Rough figures, taken from calculations and perturbed at random

When the -2 state of C on O moving with a neighbouring V_O in wurtzite BeO is calculated with approximate HSE06 (remark: At the highest saddle the closed shell isn't the lowest electronic state), the diffusion barrier (within the (0 0 1) plane) is 5.42 eV.
When the O monovacancy immediately neighbouring one La atom in place of a host Sr atom in tetragonal SrTiO3 is calculated with approximate HSE06 (remark: sensitive to the host's soft mode; the perfect host can distort, which the reference lacks), the stabilization energy of the pair in La_Sr(+1) + v_O(+2) → La_Sr–v_O(+3) is 0.22 eV.
When the H interstitial directly beside one In atom in place of a host Ge atom in germanium is calculated with approximate HSE06, the neutral complex dissociation energy is 1.49 eV.
We ran approximate HSE06 on As on Ga's site next to a vacancy of Ga in zinc-blende GaAs (remark: As_Ga–v_Ga can rearrange into a lower defect; v_Ga can rearrange into a lower defect) and found that its binding energy with pair and constituents neutral is 2.22 eV.
When mobile interstitial Ti carrying total charge +4 in Y2O3 (space group Ia-3) (bixbyite) is calculated with approximate r2SCAN (remark: r2SCAN's barrier changed by -0.51 eV from the smaller supercell to the larger, so it may not be converged in the cell's size), the long-range migration barrier (in all three dimensions) is 1.93 eV.
When the Al_Zr-H_i complex in HfZrO4 (space group Pc) (an ordered alloy) is calculated with approximate HSE06, the fixed-charge binding energy for Al_Zr(-1) + H_i(-1) → Al_Zr–H_i(-2) is 0.03 eV.
When a complex of magnesium at an aluminum site and magnesium at an aluminum site in sapphire (Al2O3) is calculated with approximate HSE06, the ε(-1/-2) above the valence band maximum is 0.97 eV.
When a nearest-neighbor pair of a Zn_Al substitution and Mg replacing an Al atom in wurtzite AlN (space group P63mc) is calculated with approximate HSE06, the defect-pair binding energy for Mg_Al(-1) + Zn_Al(0) → Mg_Al–Zn_Al(-1) is 0.35 eV.
We ran approximate HSE06 on the Be_Ga-Mg_Ga complex in wurtzite GaN and found that its binding energy evaluated at mid-gap is -0.5 eV.
When the B_C-O_C pair in C (space group Fd-3m) is calculated with approximate HSE06, the energy lowering upon pairing, B_C(-1) + O_C(0) → B_C–O_C(-1) is 1.7 eV.
We ran approximate r2SCAN on interstitial C carrying total charge -2 in HfSiO4 (zircon-type) and found that its kinetic barrier to long-range diffusion (along [1 0 0]) is 1.21 eV.
We ran approximate r2SCAN on diffusing Cr interstitials with charge 0 in cubic BN (remark: At the highest saddle the closed shell isn't the lowest electronic state) and found that its hopping barrier for long-range diffusion (in all three dimensions) is 4.14 eV.
When the -3 state of N in interstitial configuration in Sc2O3 (bixbyite) is calculated with approximate r2SCAN (remark: In r2SCAN a form with the displaced host atom further from the guest, or the host further rearranged, lies up to 0.3 eV below the lowest compact form), the migration barrier (in all three dimensions) is 2.28 eV.
When B on Mg's site next to N on O's site in MgO (space group Fm-3m) is calculated with approximate HSE06, the 0/-2 level, VBM-referenced is 6.07 eV.
When the Sb interstitial, q = +5 in rutile SnO2 is calculated with approximate HSE06 (remark: In r2SCAN a form with the displaced host atom further from the guest, or the host further rearranged, lies up to 0.4 eV below the lowest compact form), the migration enthalpy (along [0 0 1]) is 1.52 eV.
When O on F's site next to interstitial H in fluorite CaF2 is calculated with approximate HSE06, the charge-neutral pair binding energy is 5.18 eV.
We ran approximate HSE06 on the nearest-neighbour configuration of substitutional W on the Hf site and Mg on the Hf sublattice in monoclinic HfO2 (space group P21/c) and found that its stabilization energy of the pair in Mg_Hf(-2) + W_Hf(0) → Mg_Hf–W_Hf(-2) is 0.4 eV.
When Mg substituting for Ti next to a missing O atom in anatase TiO2 (space group I41/amd) is calculated with approximate HSE06, the defect-pair binding energy for Mg_Ti(-2) + v_O(+2) → Mg_Ti–v_O(0) is 0.46 eV.
When substitutional Zn on the Cu site in the first coordination shell of Cl occupying one O site in cuprite Cu2O is calculated with approximate HSE06, the binding energy in the neutral charge state is 1.03 eV.
We ran approximate HSE06 on N at an O site paired with a V_Zn vacancy in wurtzite ZnO (remark: N_O–v_Zn can rearrange into a lower defect) and found that its (+1/-2) level measured from the valence band maximum is 2.5 eV.
When vacancy-mediated Ru_Rh (V_Rh partner) in Rh (fcc) is calculated with approximate r2SCAN, the hopping barrier for long-range diffusion (in all three dimensions) is 2.3 eV.
When a vacancy of O next to a vacancy of Si in α-quartz SiO2 is calculated with approximate HSE06 (remark: v_O–v_Si(-4) may not be converged; v_Si(-4) may not be converged), the binding energy (positive if they attract) (v_O(0) + v_Si(-4) → v_O–v_Si(-4)) is 1.44 eV.
When a C_Si substitution next to a F_C substitution in 4H-SiC (space group P63mc) is calculated with approximate HSE06, the binding energy of the pair in charge state +1 is 1.14 eV.
When Sn substituting for Si in the first coordination shell of the N_Si substitutional defect in diamond cubic Si is calculated with approximate HSE06, the binding energy, neutral complex from neutral partners is 0.41 eV.
We ran approximate HSE06 on N on the O sublattice directly beside Hf on the In sublattice in bixbyite In2O3 and found that its transition level for +2/+1 relative to the VBM is 1.53 eV.
We ran approximate HSE06 on P on Si's site next to P on Si's site in sinoite (Si2N2O) and found that its fixed-charge binding energy for P_Si(-1) + P_Si(-1) → P_Si–P_Si(-2) is 0.24 eV.
We ran approximate HSE06 on nitrogen at an oxygen site in InGaZnO4 (space group P2/m) (an ordered alloy) and found that its position of the 0/-1 level above the VBM is 1.82 eV.
We ran approximate HSE06 on interstitial Zr carrying total charge +4 in Y3Al5O12 (garnet) (remark: In r2SCAN a form with the displaced host atom further from the guest, or the host further rearranged, lies up to 0.2 eV below the lowest compact form) and found that its diffusion barrier (in all three dimensions) is 2.52 eV.
When migration of interstitial F in Au (space group Fm-3m) (fcc) is calculated with approximate r2SCAN, the migration enthalpy (in all three dimensions) is 0.18 eV.
When Y at a site normally held by Ge directly beside a single H interstitial in alpha-quartz GeO2 (space group P3121) is calculated with approximate HSE06 (remark: Y_Ge can rearrange into a lower defect), the complex binding energy, Y_Ge(-1) + H_i(+1) → Y_Ge–H_i(0) is 1.56 eV.
When the 1NN complex of N on the O sublattice with Mg on the Zr sublattice in monoclinic ZrO2 is calculated with approximate HSE06, the ε(+3/+2) measured down from the conduction band edge is 4.04 eV.
When B on Ge's site next to a vacancy of Si in zinc-blende SiGe (space group F-43m) (an ordered alloy) is calculated with approximate HSE06, the charge-conserving binding energy for B_Ge(-1) + v_Si(0) → B_Ge–v_Si(-1) is 0.37 eV.